Values estimated by a neural network for materials that may not exist (not first-principles results):

1. Ta2Al3In9Os4 (R-3m): ML-r2SCAN meta-GGA optical reflectivity R at 550 nm 50.3 %
2. COs3V5 (P63/mcm, No. 193): ML-r2SCAN meta-GGA energy of the lowest plasmon mode 12.4 eV
3. P6/mmm NdGa2(0001) on Cm InGa3N4(010) [wurtzite (11-20)]: ML-r²SCAN+rVV10 interface dipole barrier -0.59 eV
4. Co4Sc3Ti (P4/mmm, No. 123): ML-r2SCAN meta-GGA figure of merit ρλ along the optimal transport axis 14.1 ×10⁻¹⁶ Ω m²
5. AuMg4P5 (P4/mmm, No. 123): ML-r2SCAN meta-GGA ε″ (interband, 1.5 eV) 5.49
6. Cr2Cs3LiO8 (P-3m1, No. 164): ML-r2SCAN meta-GGA vibrational free energy F_vib at T = 298 K 10 meV/atom
7. AgP2Sc6 (P-62m, No. 189): ML-r2SCAN meta-GGA DOS at E_F 0.559 per eV per atom
8. AlMg2Zr (P4/mmm, No. 123): ML-r2SCAN meta-GGA bulk modulus of elasticity 74 GPa
9. Im-3m K(110) on P63/mmc Pm(0001): ML-r²SCAN+rVV10 work function of K minus that of Pm -0.95 eV
10. In0.75Al0.25As/AlAs0.3125Sb0.6875 on InAs(001): ML-HSE06 with spin–orbit coupling predicted bandgap of AlAs0.3125Sb0.6875 1.39 eV
11. Au3LaSi24 (Cmmm, No. 65): ML-r2SCAN meta-GGA optical reflectivity R at 450 nm 47.6 %
12. Ga5LaNi6Ti3 (P31, No. 144): ML-r2SCAN meta-GGA maximum atomic magnetic moment μ_max 0.254 μ_B
13. Ge2Mg (R-3m, No. 166): ML-r2SCAN meta-GGA ε″ (interband, 1 eV) 4.01
14. Ag5Ca (F-43m, No. 216): ML-r2SCAN meta-GGA wavelength of the reflectance dip 523 nm
15. Ag8F28Fe4NbZn3 (P-1, No. 2): ML-r2SCAN meta-GGA energy of the lowest non-ferromagnetic order relative to the ferromagnetic state -8 meV per magnetic atom
16. Li2O11Sn8 (I4/mmm, No. 139): ML-DFT (PBEsol) net magnetic moment μ 0.000 μB/atom
17. RbLiH2 (I-42d): ML-r²SCAN shifted to the HSE06 gap theoretical maximum power conversion efficiency of a 0.5 μm thick solar cell from direct absorption 0.0 %
18. CuGaMg2Te4 (I-42m, No. 121), vacant Te site (Va_Te), at the chemical potential limit most favorable to the defect: ML-r²SCAN with HSE06 band edges (remark: further charges may be stable) formation energy in the +2 charge state with the Fermi level at the valence band maximum 1.45 eV
19. Al5HfZn4 (P4/mmm, No. 123): ML-r2SCAN meta-GGA lowest plasma frequency ω_p 3.83 eV
20. Au12BaSn8Te (P-6, No. 174): ML-r2SCAN meta-GGA ε″ (interband, 1.25 eV) 41.3
21. Ag5Sr4Zn2 (P2/m, No. 10): ML-r2SCAN meta-GGA optical reflectivity R at 633 nm 65.1 %
22. Ca2CdO6Re (I4/m, No. 87): ML-r2SCAN meta-GGA magnetization 0.087 T
23. FeHfPtW (F-43m, No. 216): ML-r2SCAN meta-GGA optical reflectivity R at 450 nm 51.9 %
24. Cu5Sc6Sn (Immm, No. 71): ML-r2SCAN meta-GGA average sound velocity 3.07 km/s
25. C15H21NO3 (P21, No. 4): ML-r2SCAN meta-GGA effective mass of the hole polaron 11.9 mₑ
26. tellurium disulfide (C2/m, No. 12): ML-r²SCAN+rVV10 shifted to the HSE06 gap long-wavelength birefringence 1.05
27. Ba2MgReO6 (I4/m): ML-r2SCAN meta-GGA mean-field critical temperature 258 K
28. Sc2NdVO6 (R3): ML-r²SCAN+U shifted to the HSE06 gap n(E ⊥ c) at 589 nm 2.09
29. CuIn4Sn2Zn (R-3m, No. 166): ML-r2SCAN meta-GGA elastic modulus 42.6 GPa
30. indium antimonate (P21/c, No. 14), substitutional Ni on the In site (Ni_In), at the chemical potential limit most favorable to the defect: ML-r²SCAN with HSE06 band edges (remark: further charges may be stable) formation energy in the -1 charge state with the Fermi level at the valence band maximum 3.08 eV
31. Li3NbO4(100)/spinel CoGa2O4(100) heterostructure: ML-r²SCAN+rVV10 with HSE06 band edges conduction-band offset (Li3NbO4 minus CoGa2O4) 1.42 eV
32. AlRu7 (P4/mmm, No. 123): ML-r2SCAN meta-GGA maximum atomic magnetic moment μ_max 0.46 μ_B